| Crystal | Method | Remark | Predicted Tauc band gap [eV] |
|---|---|---|---|
| glassy Zr19.8Hf12.7La1O66.5 | ML-r2SCAN with HSE06's shift | a learned potential made the glass; this method failed a lab check | 5.16 |
| glassy TiTeSe (atomic ratio Ti:Te:Se = 35:22:43) | ML-r2SCAN with HSE06's shift | a learned potential made the glass; this method failed a lab check | 1.47 |
| non-crystalline SrBi (atomic ratio Sr:Bi = 92:8) | ML-r2SCAN with HSE06's shift | a learned potential made the glass; this method failed a lab check | 1.90 |
| glassy PSeS (atomic ratio P:Se:S = 4:10:86) | ML-r2SCAN with HSE06's shift | a learned potential made the glass; this method failed a lab check | 2.35 |
| glassy La16.4Al13.8Ta7.1O62.8 | ML-r2SCAN with HSE06's shift | a learned potential made the glass; this method failed a lab check | 5.35 |
| amorphous La77Hf12Nb11 oxynitride with 65% N | ML-r2SCAN with HSE06's shift | a learned potential made the glass; this method failed a lab check | 2.71 |
| glassy Si17.4Ca15.3Sr8.7O58.7 | ML-r2SCAN with HSE06's shift | a learned potential made the glass; this method failed a lab check | 5.90 |
| glassy Zr21.6Hf13.8O51.6N12.9 | ML-r2SCAN with HSE06's shift | a learned potential made the glass; this method failed a lab check | 3.70 |
| glassy Si14.6La10.2W5.1Al4.1O66 | ML-r2SCAN with HSE06's shift | a learned potential made the glass; this method failed a lab check | 4.79 |
| glassy InGeSeS (atomic ratio In:Ge:Se:S = 12:23:5:60) | ML-r2SCAN with HSE06's shift | a learned potential made the glass; this method failed a lab check | 2.26 |
| amorphous B44Hf42La11Si3 oxide | ML-r2SCAN with HSE06's shift | a learned potential made the glass; this method failed a lab check | 6.02 |
| glassy Si27.4Ba10.6O55.2N6.8 | ML-r2SCAN with HSE06's shift | a learned potential made the glass; this method failed a lab check | 5.59 |
| glassy GeSbTe (atomic ratio Ge:Sb:Te = 30:17:53) | ML-r2SCAN with HSE06's shift | a learned potential made the glass; this method failed a lab check | 0.45 |
| amorphous Si97Y3 oxide | ML-r2SCAN with HSE06's shift | a learned potential made the glass; this method failed a lab check | 7.39 |
| amorphous Sb50Ge18Se32 | ML-r2SCAN with HSE06's shift | a learned potential made the glass; this method failed a lab check | 0.37 |
| glassy B24.4Si8Ba7.6O60.1 | ML-r2SCAN with HSE06's shift | a learned potential made the glass; this method failed a lab check | 6.79 |
| amorphous Hf57Si31Ge12 oxide | ML-r2SCAN with HSE06's shift | a learned potential made the glass; this method failed a lab check | 5.71 |
| amorphous Si44N38Al18 oxide | ML-r2SCAN with HSE06's shift | a learned potential made the glass; this method failed a lab check | 5.02 |
| glassy AgAsSe (atomic ratio Ag:As:Se = 50:21:29) | ML-r2SCAN with HSE06's shift | a learned potential made the glass; this method failed a lab check | 0.89 |
| amorphous In17Te41Se42 | ML-r2SCAN with HSE06's shift | a learned potential made the glass; this method failed a lab check | 0.78 |
| glassy Hf23B9.4Zr2.4O65.1 | ML-r2SCAN with HSE06's shift | a learned potential made the glass; this method failed a lab check | 5.55 |
| glassy Zr28.6Ba7.1O64.3 | ML-r2SCAN with HSE06's shift | a learned potential made the glass; this method failed a lab check | 5.22 |
| glassy Lu16.6Ta13.8In4.1O65.5 | ML-r2SCAN with HSE06's shift | a learned potential made the glass; this method failed a lab check | 4.83 |
| glassy Hf16Nb14.8O69.1 | ML-r2SCAN with HSE06's shift | a learned potential made the glass; this method failed a lab check | 4.30 |